All results below come from a machine-learned surrogate that estimates what the named method would give; none is a calculation or measurement. Some random noise has been added.

When the RuAl(110)/Al2O3(100) (β-gallia type) interface with Al at a coverage of 0.19 ML (remark: this method failed a lab check: a work of adhesion's change between two substrates) is treated with ML-estimated r²SCAN+rVV10, the relaxed separation work (lower of the values for leaving the impurity on the film or on the substrate) is 0.95 J m-2.
This section concerns Cu(111) on CrB-type VB(101) with 5.9 atoms of Cl per square nanometre trapped beneath the film (remark: this method has passed no lab check, and failed one on pairs that react), whose relaxed work of adhesion in ML-estimated r²SCAN+rVV10 is about 1.0 J m-2.
Note on a film of Cu(111) on Al2O3(11-20) (corundum type) with an amount of Mg equivalent to 0.32 ML at the interface (remark: not checked against measurements): work of separation with ML-estimated DFT-r2SCAN is 1.3 J m-2.
Going by ML-estimated DFT-r2SCAN, the separation energy per unit area (after relaxation, impurity kept on the side that minimizes the energy) for the V(110)/rhombohedral perovskite-type LaAlO3(11-20) interface with 4.9 N atoms per square nanometre (remark: not checked against measurements) should be 2.1 J m-2.
